Properties predicted by machine learning

Q: What does ML-r2SCAN give for a Fe3Nb electrode on a-SiO2 (remark: a learned potential made the glass; this method failed a lab check)?
A: The effective metal work function is 4.07 eV.

Task: estimate the ML-HSE06 result for Bi on Sn's site in Ca2TiSnSi2O10 (P-1) (remark: further charges may be stable).
Answer: charge-state transition level (+/0) referenced to the VBM 2.23 eV

Task: estimate the ML-r2SCAN result for the (1 0 0) NiAuB surface (P4/nmm).
Answer: specific surface energy 1.49 J/m²

Q: What does ML-r²SCAN+U and HSE06 give for SnSiSe3 (C2/c)?
A: The static k value is 20.2.

Q: What does ML-r²SCAN with hybrid band edges give for an a-B0.8Mg0.2O1.4/GaN gate stack (remark: a learned potential made the glass; this method failed a lab check)?
A: The conduction-band offset (insulator minus the semiconductor) is 4.16 eV.

Task: estimate the ML-r²SCAN+rVV10 result for cubic CuBr (110) covered by hexagonal KSnAs (10-10) (remark: this method failed a lab check).
Answer: ideal work of separation (W_sep) 0.55 J/m²

Q: What does ML-r²SCAN+D3 give for amorphous Sn0.09As0.22Te0.69 (remark: a learned potential made the glass)?
A: The form. energy is 0.08 eV atom⁻¹.

Q: What does ML-r2SCAN give for the (1 1 0) Ca2C3 surface (I-43d)?
A: The specific surface energy is 0.78 J/m².

Task: estimate the ML-r2SCAN result for Y2Pd6Zn (P-3m1).
Answer: bulk modulus B_0 130 GPa

Task: estimate the ML-HSE06 + SOC result for the In0.5625Ga0.4375As/InAs0.0625P0.9375 heterojunction on a (110) GaSb substrate (remark: this method failed a lab check).
Answer: conduction-band offset (second layer minus the first layer) 0.34 eV

Q: What does ML-r2SCAN give for TaSbSe5 (Cc)?
A: The optical dielectric constant calculated with r2SCAN is 11.1.

Q: What does ML-HSE06 give for the (0 0 1) Li3Mg4Cd2Ga3S12 surface (I-42m) (from the bulk band edges)?
A: The ionization energy is 6.67 eV.

Task: estimate the ML-r²SCAN+rVV10 with HSE06 band edges result for C2/m CoGe(110) on P-6c2 BaTiSi3O9(11-20) (remark: this method failed a lab check).
Answer: n-type SBH 1.34 eV

Q: What does ML-r²SCAN with hybrid band edges give for an a-Al0.8Ti0.2O1.6/4H-SiC gate stack (remark: a learned potential made the glass; this method failed a lab check)?
A: The conduction-band offset (insulator minus the semiconductor) is 0.50 eV.

Task: estimate the ML-r2SCAN result for La on amorphous ZrO2 (remark: a learned potential made the glass; this method failed a lab check).
Answer: effective metal work function 3.60 eV

Q: What does ML-r2SCAN give for Cs6Ca2Bi3AsSe2 (C2)?
A: The E_form is -1.02 eV atom⁻¹.